Machine-learning estimates, not calculations

monoclinic HfO2, single N interstitial and a single F interstitial side by side
functional: ML-HSE06
energy lowering upon pairing, F_i(-1) + N_i(+2) → F_i–N_i(+1): 1.26 eV

zinc-blende GaP, In_Ga substitutional defect adjacent to an interstitial Cr atom
functional: surrogate HSE06
binding energy (positive if they attract) (In_Ga(0) + Cr_i(+1) → In_Ga–Cr_i(+1)): 0.1 eV

quartz-type GeO2, As_O-P_Ge complex
functional: ML-HSE06
binding energy (positive if they attract) (As_O(+3) + P_Ge(+1) → As_O–P_Ge(+4)): -1.15 eV

rhombohedral LaAlO3, Cd on the Al sublattice paired with the Cu_i defect at nearest-neighbour distance
functional: ML-predicted HSE06
pair binding energy at total charge 0: 0.42 eV

HfZrO4 in Pc, 1NN complex of Re on the Zr sublattice with the O_i defect, an ordered alloy
functional: surrogate HSE06
energy lowering upon pairing, Re_Zr(-4) + O_i(-2) → Re_Zr–O_i(-6): -0.29 eV

germanium, N_i defect directly beside As on the Ge sublattice
functional: ML-HSE06
charge-conserving binding energy for As_Ge(+1) + N_i(-1) → As_Ge–N_i(0): 0.71 eV

diamond cubic Si, Pd on Si's site next to Te on Si's site
functional: estimated HSE06
Fermi-level-dependent binding energy at the conduction band's bottom: 1.36 eV

α-quartz SiO2, first-neighbour pair formed by the Cr_i defect and one F atom in an interstitial position
functional: ML-predicted HSE06
binding energy, neutral complex from neutral partners: 4.38 eV

3C-SiC, Cl on C's site next to a vacancy of C
functional: ML-predicted HSE06
binding energy (positive if they attract) (Cl_C(+1) + v_C(+2) → Cl_C–v_C(+3)): 0.83 eV

c-BN, substitutional Mg on the B site as a nearest neighbour of an extra Cu atom between lattice sites
functional: surrogate HSE06
pair binding energy at total charge 0: 1.47 eV

wurtzite GaN in P63mc, lithium on the gallium site paired with sodium on the gallium site
functional: ML-HSE06
binding energy of the 0 complex: 1.82 eV

2H-WSe2, first-neighbour pair formed by one N atom in place of a host Se atom and one Re atom in place of a host W atom
functional: estimated HSE06
binding energy (positive if they attract) (N_Se(-1) + Re_W(+1) → N_Se–Re_W(0)): 0.42 eV

α-Al2O3, nearest-neighbor pair of interstitial O and an extra, interstitial Cu atom
functional: surrogate HSE06
reaction energy gain for Cu_i(+1) + O_i(-1) → Cu_i–O_i(0): 1.54 eV

beta-Ga2O3 in C2/m, interstitial Mn next to interstitial Ni
functional: ML-predicted HSE06
binding energy of the +3 complex: -0.57 eV

zinc-blende GaAs, interstitial Li atom directly beside Sn substituting for Ga
functional: estimated HSE06
charge-conserving binding energy for Sn_Ga(+1) + Li_i(+1) → Sn_Ga–Li_i(+2): -0.32 eV

bixbyite In2O3, nearest-neighbor pair of a Cl_i interstitial and Re substituting for In
functional: surrogate HSE06
binding energy for Re_In(+1) + Cl_i(+1) + e⁻ → Re_In–Cl_i(+1): 0.21 eV

wurtzite ZnO, Hf_Zn-Hf_Zn complex
functional: estimated HSE06
pair binding energy for a Fermi level at the conduction band's bottom: -1.15 eV

monoclinic ZrO2, nearest-neighbor pair of interstitial F and interstitial Cr
functional: surrogate HSE06
fixed-charge binding energy (q = +2): 0.97 eV

zircon-type HfSiO4, nearest-neighbour pair of substitutional Ta on the Si site and B occupying one Si site
functional: surrogate HSE06
complex binding energy, B_Si(-1) + Ta_Si(+1) → B_Si–Ta_Si(0): 0.55 eV

tetragonal SrTiO3 in I4/mcm, interstitial Cl atom and one C atom in an interstitial position on neighbouring sites
functional: estimated HSE06
binding energy (positive if they attract) (C_i(+1) + Cl_i(0) → C_i–Cl_i(+1)): 0.43 eV

ZnGaInO₄ in P2/m, silicon at the indium position adjacent to interstitial vanadium, chemically ordered alloy
functional: ML-HSE06 hybrid DFT
pairing energy (energy released on pairing) for neutral defects: 0.63 eV

diamond, nearest-neighbour pair of the C monovacancy and Te on the C sublattice
functional: surrogate HSE06
fixed-charge binding energy (q = -1): 10.73 eV

zinc-blende InP, nearest-neighbour configuration of the K-on-In substitution and N substituting for P
functional: surrogate HSE06
charge-neutral pair binding energy: 0.91 eV

sinoite (Si2N2O), Sc at a Si site beside Mn substituting for Si
functional: surrogate HSE06
binding energy (attraction positive) for Mn_Si(+1) + Sc_Si(-1) → Mn_Si–Sc_Si(0): 1.09 eV